Machine-learning estimates, not calculations

formula	space group	case	theory	remark	result
hexagonal boron nitride	-	Ni at an interstitial site neighboring Mn at an interstitial site	surrogate HSE06	-	binding energy (positive if they attract) (Mn_i(0) + Ni_i(0) → Mn_i–Ni_i(0)) 1.84 eV
low quartz (silica)	-	Mg substituting for Si neighboring Cd substituting for Si	estimated HSE06	-	binding energy (positive if they attract) (Cd_Si(-1) + Mg_Si(-1) → Cd_Si–Mg_Si(-2)) 1.11 eV
theta-alumina	-	vanadium at an interstitial site neighboring Ta substituting for Al	ML-predicted HSE06	-	binding energy (positive if they attract) (Ta_Al(+2) + vanadium_i(+1) → Ta_Al–vanadium_i(+3)) -0.83 eV
LiTaO3	R3c	As migration by the interstitial mechanism, rhombohedral, charge +1	surrogate r2SCAN	-	migration barrier 0.99 eV
HfZrO4	Pc	Sc on Hf's site next to Y on Zr's site, an ordered alloy	ML-HSE06	shallow levels aren't counted	transition level above valence band (+1/0) 0.55 eV
4H-silicon carbide	-	Sb substituting for C neighboring Be substituting for Si	ML-predicted HSE06	-	binding energy (positive if they attract) (Be_Si(0) + Sb_C(+2) → Be_Si–Sb_C(+2)) 3 eV
m-hafnium oxide	-	Y substituting for Hf neighboring Na substituting for Hf	ML-HSE06	shallow levels aren't counted	transition level above valence band (-1/-2) 1.17 eV
antiferrodistortive strontium titanate	-	Ta substituting for Sr neighboring P substituting for Ti	ML-estimated HSE06	shallow levels aren't counted	transition level above valence band (+4/+3) 2.9 eV
carbon	Fd-3m, no. 227	diffusion of interstitial As, diamond-cubic, singly negative	surrogate HSE06	-	migration barrier 4.72 eV
diamond cubic Si	Fd-3m	interstitial H next to interstitial Li	ML-predicted HSE06	-	binding energy (positive if they attract) (between neutral defects) 1.59 eV
bixbyite indium oxide	-	Mn at an interstitial site neighboring As substituting for O	surrogate HSE06	-	binding energy (positive if they attract) (As_O(+3) + Mn_i(+3) → As_O–Mn_i(+6)) -1.8 eV
YAG	Ia-3d, no. 230	diffusion of interstitial As, garnet, singly negative	surrogate r2SCAN	-	migration barrier 0.74 eV
zinc oxide	-	Cr at an interstitial site neighboring N substituting for O	surrogate HSE06	-	binding energy (positive if they attract) (Fermi level at the valence band's top) -0.28 eV
rutile (titanium dioxide)	-	W substituting for Ti neighboring Sr substituting for Ti	estimated HSE06	-	binding energy (positive if they attract) (Sr_Ti(-2) + W_Ti(0) → Sr_Ti–W_Ti(-2)) 0.06 eV
IGZO	P2/m, no. 10	Be at an interstitial site neighboring a vacant Zn site, an ordered alloy	surrogate HSE06	shallow levels aren't counted	transition level above valence band (+2/+1) 0.22 eV
zinc-blende SiGe	-	Sb substituting for Si neighboring Mg substituting for Si, an ordered alloy	ML-HSE06	-	binding energy (positive if they attract) (Mg_Si(-2) + Sb_Si(+1) → Mg_Si–Sb_Si(-1)) 0.55 eV